Surrogate-model predictions

According to ML-estimated r²SCAN+rVV10, P4/mmm MnPd(110) on P63mc MoN(10-11) has a work of separation W_sep of 2.9 J/m2.